According to ML-DFT (r2SCAN), the Bi-Pt-Co compound Bi2PtCo2 in Cmc2_1 has an enthalpy of formation of 0.12 eV atom⁻¹.
At the ML-DFT (r2SCAN) level, Cs2PbP2O7 in C2/c shows an enthalpy of formation of -2.34 eV atom⁻¹.
According to ML-r2SCAN+rVV10, C14H9Cl2N3O3S in P-1 has an enthalpy of formation of -0.10 eV atom⁻¹.
At the ML-DFT (PBEsol) level, FeAl2Mo8S20 (iron aluminum molybdenum sulfide) in P-3m1 shows an enthalpy of formation of -0.87 eV atom⁻¹.
At the ML-DFT (r2SCAN) level, CaCoPt4AuSn in Pmmn shows an enthalpy of formation of -0.47 eV atom⁻¹.
At the ML-DFT (r2SCAN) level, Zr2AgSi (zirconium silver silicide) in P2/m shows an enthalpy of formation of -0.49 eV atom⁻¹.
At the ML-DFT (r2SCAN) level, the Co-Ni-Ag-Al compound CoNiAgAl in P4mm shows an enthalpy of formation of -0.19 eV atom⁻¹.
At the ML-r2SCAN+rVV10 level, Na1 S2 Si1 in P2/m shows an enthalpy of formation of -1.02 eV atom⁻¹.